ML-r2SCAN+rVV10 gives cubic VAcO₃ in Pm3̄m a predicted band gap of 0.10 eV. ML-r2SCAN+U gives the (110) surface of Mn3Sc2Si3O12 in Ia-3d an ionization energy of 5.10 eV. ML-r2SCAN+rVV10 with HSE06 band edges predicts that Fm-3m Fe3Al(111) on Pna21 ZnSiN2(010) (remark: this method failed a lab check) has an electron barrier of 2.31 eV. an ML model of the study of adsorption in HSE06+D4 (starting from r2SCAN's structures) predicts that the (001) surface plane of tetragonal Co₂SrP₂ in I4/mmm has an adsorption energy of N by HSE06+D4 of -0.22 eV. ML-RPBE predicts that the (0001) surface plane of trigonal Ga₂LiGe₂ in P3m1 has an adsorption energy of N by RPBE of 0.55 eV. ML-r2SCAN+rVV10 gives monolayer BiOCl on NbC(100) a unrelaxed work of separation of 0.46 J/m². ML-r2SCAN+rVV10 predicts that a film of orthorhombic KAuO₂(010) on hexagonal AuSn(101̄0) (remark: this method failed a lab check) has a work of separation of 0.44 J/m². ML-r2SCAN+rVV10 predicts that glassy Ti/Nb-doped ZnO (12 cation % Ti and 8 cation % Nb) (remark: a learned potential made the glass) has a density of 5.34 g/cm³. ML-r2SCAN+rVV10 gives Sb(0001) in contact with orthorhombic perovskite-type LaInO₃(010) (remark: this method failed a lab check) a work of separation of 1.40 J/m². ML-r2SCAN+rVV10 predicts that the (100) surface of Ta2NiP in P21/m has a surface energy of 2.67 J/m². ML-r2SCAN gives the (101) surface plane of monoclinic CdCo₄ in P2₁/m a surface energy of 1.46 J/m². ML-r2SCAN+rVV10 predicts that glassy indium-germanium-antimony-tellurium (5 at.% In, 39 at.% Ge, 14 at.% Sb and 42 at.% Te) (remark: a learned potential made the glass) has a formation energy of 0.05 eV/atom. ML-r2SCAN+rVV10, quasi-harmonic to first order gives triclinic Bi₈Sm₁₃Na₁₉O₄₀ in P1 a mean linear thermal expansion at 300 K by r2SCAN of 5.6 10⁻⁶/K. ML-r2SCAN gives an amorphous SiO₂/HfO₂ gate stack with 75% B–25% Bi oxide dipole layer (remark: a learned potential made the glass; this method failed a lab check; the HfO2 is largely crystalline) a threshold shift of -0.454 V. ML-r2SCAN with HSE06's shift gives amorphous Si78Mg9Zr8Al5 oxide (remark: a learned potential made the glass; this method failed a lab check) a predicted Tauc gap of 5.98 eV. ML-r2SCAN+rVV10 with HSE06 band edges gives Zr(0001) on YAlO3(001) (orthorhombic perovskite structure) an electron barrier of 2.61 eV. ML-r2SCAN predicts that Ba3W on amorphous ZrO2 (remark: a learned potential made the glass; this method failed a lab check) has an effective work function of 3.54 eV. ML-r2SCAN predicts that the (112̄2) surface plane of trigonal VMg₂N₂ in P3̄m1 has an adsorption energy of F by r2SCAN of -2.71 eV. an ML model of a dielectric-dependent hybrid + SOC predicts that the PbTi₀.₇₅Zr₀.₂₅O₃/Bi₀.₅La₀.₅InO₃ heterojunction (substrate: BaSnO₃(001)) (remark: this method failed a lab check) has an electron barrier from the first layer into the second of 1.33 eV. ML-HSE06 gives rhombohedral BiCu₇Li₃P₅ in R3m a predicted band gap of 0.00 eV. ML-r2SCAN predicts that the (100) surface of TiV4W in F-43m has a surface energy of 2.81 J/m². ML-r2SCAN+rVV10 predicts that the (010) surface plane of monoclinic ZrMgN₂ in Cm has an ionization energy of 4.27 eV. ML-HSE06 gives Li5PS in P4/mmm an electronic permittivity of 5.20. ML-r2SCAN predicts that the (010) surface plane of monoclinic Os₅Ho₄Sn in C2/m has a work function of 3.71 eV. ML-r2SCAN predicts that monoclinic Hf₁₅Sc₁₃Nd₂N₃₀ in C2/m has a formation energy of -2.05 eV per atom. ML-G0W0 with spin-orbit coupling predicts that orthorhombic FeGa₇Al₁₄Sc₂O₃₆ in I2₁2₁2₁ has a predicted band gap of 4.91 eV. ML-r2SCAN predicts that largely disordered Ti3Tl on amorphous ZrO2 (remark: a learned potential made the glass; this method failed a lab check) has an effective work function of 3.68 eV. an ML model of a dielectric-dependent hybrid + SOC gives the KNbO₃/K₀.₅Ag₀.₅Ta₀.₂₅Nb₀.₇₅O₃ heterojunction (substrate: SrTiO₃(001)) (remark: this method failed a lab check) a hole barrier from the first layer into the second of -0.43 eV. ML-r2SCAN gives hexagonal IrSbO₃ in P6₃22 a mean lattice thermal conductivity with one isotope of each element at 300 K by the Boltzmann equation in r2SCAN of 13.8 W/(m K). ML-r2SCAN+D3 gives amorphous As39Sb11Ge50 (remark: a learned potential made the glass) a formation energy of -0.03 eV/atom. ML-r2SCAN with HSE06 band edges predicts that Hf₅Sn₃ deposited on Ga₂AsP(001) (remark: this method failed a lab check) has an electron barrier of 0.99 eV. ML-r2SCAN gives the (010) surface plane of monoclinic PtBiRa₂O₆ in P2₁/c a surface energy of 0.71 J/m².